Surrogate-model predictions

| Compound | Space group | System | Functional | Remark | Result |
|---|---|---|---|---|---|
| alpha-quartz SiO2 | P3_221, trigonal | K_i–H_i complex | ML-predicted HSE06 | shallow levels aren't counted | (2+/0) thermodynamic transition level above the valence band edge 3.71 eV |
| zinc-blende SiGe | F-43m | interstitial Fe next to interstitial Fe, an ordered alloy | estimated HSE06 | shallow levels aren't counted | (2+/+) thermodynamic transition level above the valence band edge 0.26 eV |
| CuAu-type In0.5Ga0.5As | - | Si_In–N_As complex, chemically ordered alloy | ML-HSE06 | shallow levels aren't counted | (+/−) thermodynamic transition level above the valence band edge 0.59 eV |
| wurtzite GaN | P63mc | Ge on Ga's site next to interstitial Be | ML-estimated HSE06 | shallow levels aren't counted | (3+/+) thermodynamic transition level above the valence band edge 2.68 eV |
| 2H-MoS2 | P63/mmc | Re on Mo's site next to Y on Mo's site | ML-estimated HSE06 | shallow levels aren't counted | acceptor ionization energy (0/−) 0.23 eV |
| monoclinic HfO2 | - | O_i–B_Hf complex | estimated HSE06 | shallow levels aren't counted | (−/3−) thermodynamic transition level above the valence band edge 2.66 eV |
| CdTe | - | Br_Te–As_Te complex | ML-predicted HSE06 | shallow levels aren't counted | (2+/0) thermodynamic transition level above the valence band edge 0.02 eV |
| rutile GeO2 | P42/mnm | La on Ge's site next to Zr on Ge's site | ML-estimated HSE06 | shallow levels aren't counted | acceptor ionization energy (0/−) 0.92 eV |
| 4H-SiC | P63mc | Bi on Si's site next to interstitial H | ML-HSE06 | shallow levels aren't counted | (0/2−) thermodynamic transition level above the valence band edge 2.97 eV |
| 2H-WS2 | P6_3/mmc, hexagonal | I_S–F_S complex | ML-estimated HSE06 | shallow levels aren't counted | (2+/+) thermodynamic transition level above the valence band edge 0.2 eV |
| hexagonal La2O3 | P-3m1 | As on O's site next to C on La's site | surrogate HSE06 | shallow levels aren't counted | (2−/4−) thermodynamic transition level above the valence band edge 4.23 eV |
| AlN | - | Li_i–K_i complex | estimated HSE06 | shallow levels aren't counted | (2+/0) thermodynamic transition level above the valence band edge 4.67 eV |